Neural-network predictions for materials that may not exist (not simulated directly):

[ML-r2SCAN meta-GGA] monoclinic TlBi(CO3)2 (space group C2/c, No. 15): formation energy per atom = -1.37 eV/atom
[ML-r²SCAN with HSE06 band edges] tetragonal SiO2 (space group I-42d, No. 122), nitrogen-on-oxygen substitution, in the growth that favours it most (remark: further charges may be stable): formation energy with the Fermi level at midgap = 2.63 eV